According to ML-r2SCAN+rVV10 with HSE06 band edges, a film of β-K2SO4(010) on hexagonal cadmium sulfide (0001)B, coincidence cell 2 has a valence-band offset (K2SO4 minus CdS) of -1.90 eV.

According to ML-r2SCAN+rVV10 with HSE06 band edges, Fm-3m KCl(100) on Pmc21 AlGaN2(100) [wurtzite (11-20)] has a valence-band offset (KCl minus AlGaN2) of -2.65 eV.

At the ML-r2SCAN+rVV10 with HSE06 band edges level, a film of tetragonal barium tungstate (001) on orthorhombic CsS(101), coincidence cell 2 shows a valence-band offset (BaWO4 minus CsS) of -3.30 eV.

According to ML-r2SCAN+rVV10 with HSE06 band edges, Fm-3m ZrO2(111) on F-43m InP(111)A, fit 3 has a valence-band offset (ZrO2 minus InP) of -3.12 eV.

According to ML-r2SCAN+rVV10 with HSE06 band edges, a film of titanium dioxide (100) (P42/mnm) on orthorhombic calcium bromide (110) has a valence-band offset (TiO2 minus CaBr2) of -0.75 eV.

According to ML-r2SCAN+rVV10 with HSE06 band edges, a film of orthorhombic germanium selenide (100) on cubic silicon(100), coincidence cell 2 has a valence-band offset (GeSe minus Si) of -0.14 eV.

At the ML-r2SCAN+rVV10 with HSE06 band edges level, a film of α-SrTa2O6(100) on cubic zirconium oxysulfide (100) shows a valence-band offset (SrTa2O6 minus ZrOS) of -2.53 eV.

According to ML-r2SCAN+rVV10 with HSE06 band edges, a film of orthorhombic bismuth indate (100) on cubic gallium arsenide (111)B has a valence-band offset (BiInO3 minus GaAs) of -2.12 eV.